Within ML-r2SCAN, AlRb₄O₄(0 1 0) (space group #9) is found to have a surface energy of 0.34 J/m².